Rough figures, taken from calculations and perturbed at random

formula & symmetry & case & functional & remark & result \\
\hline
2H-tungsten diselenide & - & $\mathrm{V_{W}}$–$\mathrm{P_{Se}}$ center & approximate HSE06 hybrid DFT & P_Se–v_W(0) can rearrange into a lower defect; P_Se–v_W can rearrange into a lower defect & (0/−1) CTL above the VBM 0.34 eV \\
IGZO & P2/m & $\mathrm{H_{i}}$–$\mathrm{Si_{Ga}}$ center, long-range-ordered alloy & approximate HSE06 hybrid DFT & - & association energy (energy released on pairing) for Fermi energy at the valence band edge -0.01 eV \\
AlN & P63mc & Ga migration by the interstitial mechanism, wurtzite, charge +1 & approximate r2SCAN meta-GGA & - & 2D migration barrier in the (0 0 1) plane 0.25 eV \\
monoclinic zirconia & P2$_1$/c & $\mathrm{H_{i}}$–$\mathrm{F_{i}}$ center & approximate HSE06 hybrid DFT & F_i–H_i can rearrange into a lower defect; F_i can rearrange into a lower defect & association energy (energy released on pairing) for $\mathrm{F_{i}}^{-1}$ + $\mathrm{H_{i}}^{+1}$ -> ($\mathrm{F_{i}}$-$\mathrm{H_{i}}$)$^{0}$ 0.84 eV \\
θ-alumina & C2/m & interstitial nickel ($\mathrm{Ni_{i}}$) diffusion, q=+2, unpaired electrons: 2 & approximate r2SCAN meta-GGA & - & migration energy along [0 1 0] 0.37 eV \\
low quartz (silica) & - & $\mathrm{H_{i}}$–$\mathrm{V_{Si}}$ center & approximate HSE06 hybrid DFT & v_Si(-3) may not be converged & association energy (energy released on pairing) for $\mathrm{V_{Si}}^{-3}$ + $\mathrm{H_{i}}^{+1}$ -> ($\mathrm{V_{Si}}$-$\mathrm{H_{i}}$)$^{-2}$ 5.8 eV \\
ZrSiO4 & I41/amd & F on O's site next to a vacancy of Zr & approximate HSE06 hybrid DFT & the host may rearrange around F_O(-1); v_Zr(-4) may not be converged & association energy (energy released on pairing) for Fermi level at the host's own trapped electron's level 0.65 eV \\
monoclinic HfO2 & P21/c & Y on Hf's site next to interstitial Li & approximate HSE06 hybrid DFT & some electrons of Y_Hf–Li_i(-2) may be the host's own; some electrons of Li_i(-1) may be the host's own & association energy (energy released on pairing) for $\mathrm{Y_{Hf}}^{-1}$ + $\mathrm{Li_{i}}^{-1}$ -> ($\mathrm{Y_{Hf}}$-$\mathrm{Li_{i}}$)$^{-2}$ -0.4 eV \\
hexagonal boron nitride & - & $\mathrm{Si_{B}}$–$\mathrm{N_{B}}$ center & approximate HSE06 hybrid DFT & the host may rearrange around N_B–Si_B(0) & association energy (energy released on pairing) for $\mathrm{N_{B}}^{0}$ + $\mathrm{Si_{B}}^{0}$ -> ($\mathrm{N_{B}}$-$\mathrm{Si_{B}}$)$^{0}$ 0.78 eV \\
zinc-blende InP & F-43m & C on P's site next to Sn on In's site & approximate HSE06 hybrid DFT & - & association energy (energy released on pairing) for $\mathrm{C_{P}}^{-1}$ + $\mathrm{Sn_{In}}^{+1}$ -> ($\mathrm{C_{P}}$-$\mathrm{Sn_{In}}$)$^{0}$ 0.76 eV \\
2H-molybdenum disulfide & P6$_3$/mmc & $\mathrm{Se_{S}}$–$\mathrm{C_{S}}$ center & approximate HSE06 hybrid DFT & C_S–Se_S(-1) has its parts in two layers & (0/−1) CTL above the VBM 0.58 eV \\
β-silicon nitride & P6$_3$/m & $\mathrm{Si_{N}}$–$\mathrm{B_{Si}}$ center & approximate HSE06 hybrid DFT & B_Si–Si_N(0) can rearrange into a lower defect; B_Si–Si_N(-2) can rearrange into a lower defect; B_Si–Si_N can rearrange into a lower defect & (0/−2) CTL above the VBM 3.95 eV \\